| compound | space group | method | A^U |
|---|---|---|---|
| Al2CuZr5 | Pbam, orthorhombic | ML-r2SCAN | 0.98 |
| Mg3Cd2Cu4SbP2 | R-3m | ML-r2SCAN | 0.98 |
| Al2Fe3CuP6O22 | P-1 | ML-r2SCAN+U | 0.64 |
| Al2Si2Sr | P6_3/mmc, hexagonal | ML-r2SCAN | 0.30 |
| ThPdSiO | P4/nmm | ML-r2SCAN | 0.46 |
| Al4FeLa2Zn3 | P-4m2, tetragonal | ML-r2SCAN | 0.31 |
| Al6Co2Ir3Y2Zn5 | Cmcm, orthorhombic | ML-r2SCAN | 0.087 |
| Be2FeH5 | P4/nmm | ML-r2SCAN | 0.253 |
| RbRhS2 | P2_1/m, monoclinic | ML-r2SCAN | 1.06 |
| Ga3InMg | P2_1/c, monoclinic | ML-r2SCAN | 0.77 |
| AlCaCdPt2 | I-4m2, tetragonal | ML-r2SCAN | 0.34 |
| Ag2CdNS4 | I-42m, tetragonal | ML-r2SCAN | 1.44 |
| Co7Li2O27Pb3Zr6 | P1, triclinic | ML-r2SCAN+U | 0.194 |
| NiP4Ti3 | Pm, monoclinic | ML-r2SCAN | 0.41 |
| Cs2Fr3Gd3La2Se10 | C2/m, monoclinic | ML-r2SCAN+rVV10 | 0.85 |
| Au2Sr | P6/mmm, hexagonal | ML-r2SCAN | 1.14 |
| La3GaC3 | Pmma | ML-r2SCAN+rVV10 | 0.92 |
| CaGe3Nb | P6_3/mmc, hexagonal | ML-r2SCAN | 0.129 |
| Na2CN2 | C2/m | ML-r2SCAN | 1.97 |
| BaO8P2Te | R32, rhombohedral | ML-r2SCAN | 0.81 |
| CuMnP2 | Pmc2_1, orthorhombic | ML-r2SCAN | 0.35 |
| Ag4Al7Ga3 | C2/m, monoclinic | ML-r2SCAN | 1.27 |
| MgSmSn | P-62m, hexagonal | ML-r2SCAN | 0.229 |
| Fe24Ga3Nb8Rh | Pnma, orthorhombic | ML-r2SCAN | 0.193 |
| IrN3Sr3 | P6_3/m, hexagonal | ML-r2SCAN | 0.172 |
| Ag3AuRh3Zn | C2/c, monoclinic | ML-r2SCAN | 1.19 |
| Al3Pt2 | P-3m1, trigonal | ML-r2SCAN | 0.084 |
| Cu3F8Lu7O10 | P-1, triclinic | ML-r2SCAN | 0.69 |
| BaLi3Se3 | Pm-3n, cubic | ML-r2SCAN | 0.97 |
| Cu2MgZn3 | P2_1/m, monoclinic | ML-r2SCAN | 1.63 |
| BaO9Sn3 | P2_1/m, monoclinic | ML-r2SCAN | 0.91 |
| TiFeRh4Ni2 | P4/mmm | ML-r2SCAN | 0.81 |